Estimates for ideal, clean interfaces

When CrB (010) [Cmcm] grown on VB (010) [Cmcm] is calculated with ML-estimated r²SCAN+rVV10, the W_sep is 8.48 J/m^2. We ran ML-estimated r²SCAN+rVV10 on MoN (11-20) [P63mc] grown on ZrIr3 (111) [Pm-3m] and found that its W_sep is 4.48 J/m^2. When Pm-3m TmTl(100) on R3m NiS(11-20) is calculated with ML-estimated r²SCAN+rVV10, the W_sep is 3.7 J/m^2. We ran ML-estimated r²SCAN+rVV10 on LaSn3 (100) [Pm-3m] grown on Cu (111) [Fm-3m] and found that its W_sep is 2.21 J/m^2. When ThRh3 (110) [Pm-3m] grown on BP (110) [F-43m] is calculated with ML-estimated r²SCAN+rVV10 (remark: this method failed a lab check: work of separation), the W_sep is 3.69 J/m^2. When ZrNi3 (10-10) [P63/mmc] grown on CeO2 (111) [Fm-3m] is calculated with ML-estimated r²SCAN+rVV10 (remark: this method failed a lab check: work of separation), the W_sep is 2.16 J/m^2. When C2/m TaSb2(10-1) on Pnma Sr2Si(100) is calculated with ML-estimated r²SCAN+rVV10 (remark: this method failed a lab check: work of separation), the W_sep is 1.4 J/m^2. We ran ML-estimated r²SCAN+rVV10 on PdCoO2 (0001) [R-3m] grown on CdS (111)B [F-43m] (remark: this method failed a lab check: work of separation) and found that its W_sep is 2.67 J/m^2.